Machine-learning estimates, not calculations

compound & symmetry & case & functional & migration barrier [eV] \\
\hline
ZrO2 & P42/nmc & Ru migration by the interstitial mechanism, tetragonal, charge +3 & ML-r²SCAN & 2.71 \\
GaSb & F-43m & Nb migration by the interstitial mechanism, zinc-blende, charge +2 & ML-estimated HSE & 1.62 \\
TiO2 & I41/amd & Cr migration by the interstitial mechanism, anatase, charge +1 & ML-predicted HSE & 1.02 \\
magnesia & - & vacancy-mediated As diffusion on the O sublattice, +3 charge state & ML-r²SCAN & 2.58 \\
gallium(III) nitride & - & Zr hopping between interstitial positions, neutral & ML-r²SCAN & 1.67 \\
monoclinic hafnium dioxide & No. 14 & Cu hopping between interstitial positions, neutral & ML-estimated HSE & 1.94 \\
titanium mononitride & - & vacancy-mediated Ru diffusion on the N sublattice & ML-estimated r²SCAN & 3.69 \\
Al2O3 & R-3c & P migration by the vacancy mechanism, corundum, on Al's site, paired with a vacancy of Al, charge -1 & ML-HSE & 2.73 \\